SrSeS (Cmcm, no. 63); ML-r2SCAN+rVV10 shifted to the HSE06 gap; direct absorption at 589 nm: 0.8 per μm
Cu3CrTe4 (Cm, no. 8); ML-r2SCAN+rVV10; states at Fermi level: 0.347 per eV per atom
PbPt3O7 (R-3); ML-DFT-r2SCAN; electron density of states mass: 6.4 m_e
Cu2ZrO3 (Pnna, no. 52); ML-r2SCANh, of the electrons alone, at long wavelengths; birefringence: 0.115
Pt2Au2Zn3 (C2/m); ML-DFT-r2SCAN; interband ε2 (5 eV): 6.23
Sc3Ru2Rh (P-3m1, no. 164); ML-DFT-r2SCAN; mean sound speed: 3.32 km/s
Sr3PbSeS3 (P4/nmm, no. 129); ML-r2SCAN+SOC; r2SCAN gap with the coupling: 0.75 eV
Nb3Ge2 (P4/mbm); ML-DFT-r2SCAN; absorption of a small sphere in water (400 to 700 nm): 13.6 μm²/μm³